- gallium tantalum oxide glass (Ga0.56Ta0.44O1.94): ML-DFT (r2SCAN) (remark: a learned potential made the glass) predicted Eg including tail states 3.72 eV
- amorphous Ta44Al36Si20 oxide: ML-hybrid DFT (HSE06) (remark: a learned potential made the glass) predicted Eg including tail states 4.88 eV
- SiYTiON glass (22 at.% Si, 8.7 at.% Y, 7.2 at.% Ti, 42.8 at.% O and 19.2 at.% N): ML-DFT (r2SCAN) (remark: a learned potential made the glass) predicted Eg including tail states 2.29 eV
- S-Ge-Sb glass (28 at.% Ge and 25 at.% Sb, balance S): ML-r²SCAN+D3 (remark: a learned potential made the glass) predicted band gap excluding tail states 1.47 eV